Estimates, from a fitted model

Table. ML-estimated elastic modulus [GPa].
CaPb(PO4)2: 104
TbV2: 58
Nb12Tl3Cr6C13: 280
RuNbO4: 234
Nd0.05Y0.95: 60
Y2SrGa2O7: 177
TiTeS5: 40.9
HfTi7Si2WC7: 340
CaNi5: 166
SeS3: 17.9
Ti0.14Nb0.86C: 501
Al5Cu4Zn: 140
Zr2InTe: 120
C2/m Er0.667Yb0.667Lu0.627Ho0.04Si2O7: 192
Ti0.2Zr0.8B2: 523
C2/c Co4B3: 307
Ti0.4Hf0.6N: 425
W2Cu3: 217
Fm-3m FeIrPd: 248
Cr3Ir2: 342
ZnTiV: 150
Al2.9285Ni1.9895Co0.06Fe0.022: 234
Zr3GeC2: 282
Lu2MgGe2: 142